Neural-network predictions for known or invented materials (not simulated directly)

LaBiTe₂ (Pnma, orthorhombic) was studied in ML-r²SCANh, where its estimated direct band gap equals 1.30 eV.
MoAl₂F₉ (P-3m1, trigonal) was studied in ML-r²SCAN+U, where its estimated direct band gap equals 4.48 eV.